Values estimated by a neural network (not simulated directly).

Crystal & Space group & Method & Valence spin splitting coefficient α [eV Å] \\
\hline
ZrP2O7 & C2/c & ML-r2SCAN + SOC & 0.0000 \\
Rb3BiHg2O6 & C2/m & ML-r2SCAN + SOC & 0.0000 \\
ordered Hg$_{0.75}$Cd$_{0.25}$Br$_2$ & R$\bar{3}$m, #166 & ML-r2SCAN + SOC & 0.0000 \\
Na2InBTe4 & I-4 & ML-r2SCAN + SOC & 0.3361 \\